Estimates, from a fitted model

# ML-estimated formation enthalpy [eV/atom]; ML-estimated Debye θ [kelvins]
Mg2As2S7 | -0.65 277
InCuMo<sub>0.05</sub>S<sub>0.95</sub>F<sub>2</sub> | -1.62 253
K<sub>4</sub>BaW<sub>3</sub>O<sub>12</sub> (potassium barium tungsten oxide) | -2.47 242
MnVN<sub>2</sub> (manganese vanadium nitride) | -0.83 581
PrOF | -4.16 385
CdPt<sub>3</sub>S<sub>4</sub> (cadmium platinum sulfide) | -0.47 233
BeB2 | -0.18 1422
CsC (cesium carbide) (I4<sub>1</sub>/acd, #142) | -0.02 124
HfTi<sub>2</sub>O<sub>6</sub> (hafnium titanium oxide) | -3.44 559
Ce<sub>6</sub>Br<sub>7</sub> (cerium bromide) | -1.72 174
Ag3TlN2 | 0.53 165
Rh<sub>2</sub>C<sub>2</sub> (rhodium carbide) | 0.15 463
TaNbS<sub>5</sub> (tantalum niobium sulfide) (P2<sub>1</sub>/m, #11) | -1.00 256
Ge0.9958Se0.0042 | -0.01 354
Li-Sr compound Li<sub>2</sub>Sr (P6<sub>3</sub>/mmc, #194) | -0.02 202
potassium hexahydridoaluminate | -0.32 378
Ni-Pt compound NiPt<sub>2</sub> | -0.07 297
Na<sub>2</sub>PdF<sub>6</sub> (sodium palladium fluoride) (P-3m1, #164) | -2.24 303
Cd<sub>3</sub>N (cadmium nitride) (P6<sub>3</sub>22, #182) | 0.22 208
Pr0.95Ce0.05B5.87 | -0.51 679
GaCO3 (Pnma) | -1.77 561
Ho5.6FeAl7.4 | -0.47 331
Hf2PtF12 | -3.12 248
HO<sub>4</sub>Re (I4<sub>1</sub>/a, #88) | -1.43 216
GdO<sub>3</sub>Rh | -2.45 414
Al-Ni compound Al<sub>5</sub>Ni<sub>2</sub> | -0.44 550
ScSeI | -1.70 188
Rh2SiO4F2 | -1.91 460
B<sub>3</sub>Sb | 0.05 570
Na3Sb2 | -0.45 193
CrPbS<sub>4</sub> (chromium lead sulfide) (P2<sub>1</sub>/c, #14) | -0.53 224
MgH<sub>2</sub>F<sub>2</sub>O | -2.45 552